These calculated values have been blurred a little, so none is exact.

The approximate HSE functional places the binding energy (positive if they attract) (between neutral defects) for S replacing C next to a F interstitial defect in 4H-SiC at 3.57 eV.
Density functional theory with approximate HSE puts the binding energy (positive if they attract) (between neutral defects) for a vacancy of Hf next to interstitial Li in monoclinic HfO2 (P21/c) (remark: the host may rearrange around v_Hf–Li_i(0); the host may rearrange around v_Hf(0)) at 6.3 eV.
Modelling Ga replacing Cd next to a Cd vacancy defect in CdTe with approximate HSE, one finds that the binding energy (positive if they attract) (between neutral defects) is about 1.72 eV.
If you need the binding energy (positive if they attract) (between neutral defects) for a Ga antisite on the As site next to a H interstitial defect in GaAs, approximate HSE gives about 2.50 eV.
Approximate HSE | P on Si's site next to Si on N's site in β-Si3N4 (P63/m) (remark: P_Si–Si_N(0) can rearrange into a lower defect; P_Si–Si_N can rearrange into a lower defect) | binding energy (positive if they attract) (between neutral defects) | about 4.61 eV
For In replacing Ga next to a Be interstitial defect in GaN, approximate HSE gives the binding energy (positive if they attract) (between neutral defects) as about 0.4 eV.
Method: approximate HSE; property: binding energy (positive if they attract) (between neutral defects); structure: a vacancy of La next to a vacancy of O in rhombohedral LaAlO3 (R-3c); value: 8.1 eV.
For reference, the approximate HSE binding energy (positive if they attract) (between neutral defects) for Al on a lattice site next to a Cr interstitial defect in Si is about 1.53 eV.
In the approximate HSE description of F replacing O next to an O vacancy defect in bixbyite In2O3, the binding energy (positive if they attract) (between neutral defects) is 0.23 eV.
Note on P on Si's site next to P on Si's site in diamond cubic Si (Fd-3m): binding energy (positive if they attract) (between neutral defects) with approximate HSE is about 0.3 eV.
The value we adopt for the approximate HSE binding energy (positive if they attract) (between neutral defects) of O on C's site next to a vacancy of C in C (Fd-3m) is 5.8 eV.
Modelling Zn replacing Ga next to an As vacancy defect in CuAu-type InGaAs2 (alloy in an ordered configuration) with approximate HSE, one finds that the binding energy (positive if they attract) (between neutral defects) is 0.95 eV.
Evaluating the binding energy (positive if they attract) (between neutral defects) for N replacing O next to an O vacancy defect in rhombohedral LaAlO3 with approximate HSE gives about 2.63 eV.
For O replacing Se next to P replacing Se in 2H-WSe2, we find the approximate HSE binding energy (positive if they attract) (between neutral defects) to be 0.3 eV.
[approximate HSE] The binding energy (positive if they attract) (between neutral defects) for Al replacing Si next to F replacing O in tetragonal ZrSiO4 (No. 141) is about 5.8 eV.
Our approximate HSE estimate of the binding energy (positive if they attract) (between neutral defects) for F replacing O next to Ge replacing Zr in baddeleyite (ZrO2) is 1.95 eV.
